Machine-learning estimates, not calculations

ML-predicted HSE06 gives the Li_Hf-Sr_Hf pair in monoclinic HfO2 [P21/c] (remark: shallow levels aren't counted) a transition level below conduction band (-3/-5) of 3.03 eV. ML-predicted HSE06 predicts that the Y_Ga-C_i pair in wurtzite GaN (remark: shallow levels aren't counted) has a +1/0 thermodynamic level below the CBM of 1.35 eV. ML-HSE06 predicts that one Ti atom in place of a host Ge atom and the Ti-on-Ge substitution on neighbouring sites in alpha-quartz GeO2 [P3121] (remark: shallow levels aren't counted) has a charge transition level (+1/0) below the conduction band minimum of 4.87 eV. ML-estimated HSE06 gives Mg on Ga's site next to interstitial Cu in beta-Ga2O3 [C2/m] (remark: shallow levels aren't counted) a ε(+2/+1) measured down from the conduction band edge of 3.91 eV. surrogate HSE06 predicts that Pt at a site normally held by Si in the first coordination shell of an extra Co atom between lattice sites in Si-I (remark: shallow levels aren't counted) has a transition level below conduction band (0/-1) of 0.28 eV. ML-HSE06 gives the O interstitial with substitutional Ta on the Si site as its nearest neighbour in 4H-SiC (remark: shallow levels aren't counted) a +1/-1 transition level relative to the CBM (downward) of 1.11 eV.